Predictions of a model fitted to DFT for materials that may not exist:

TiSrN (space group P4/nmm, tetragonal) by ML-r2SCAN => electrical resistivity at 300 K 19.8 μΩ-cm
RhPd6Pt (space group P4/mmm, tetragonal) by ML-r2SCAN => electrical resistivity at 300 K 11.0 μΩ-cm
NbCoGe (space group Pnma, orthorhombic) by ML-r2SCAN => electrical resistivity at 300 K 51 μΩ-cm
In6Co7Ni3BPd2 (space group P-4m2, tetragonal) by ML-r2SCAN => electrical resistivity at 300 K 25.1 μΩ-cm
CaMg2Au3 (space group P4/mmm, tetragonal) by ML-r2SCAN => electrical resistivity at 300 K 10.2 μΩ-cm
Zr3Tl2B4 (space group C2/m, monoclinic) by ML-r2SCAN => electrical resistivity at 300 K 24.6 μΩ-cm
Ho2MgSi2 (space group P4/mbm) by ML-r2SCAN => electrical resistivity at 300 K 30.6 μΩ-cm
Nd3Ni6Al2 (space group Im-3m, cubic) by ML-r2SCAN => electrical resistivity at 300 K 96 μΩ-cm